| Crystal | Symmetry | Functional | mh [mₑ] |
|---|---|---|---|
| As3CsO12Sn2 | R-3c | ML-r2SCAN | 4.4 |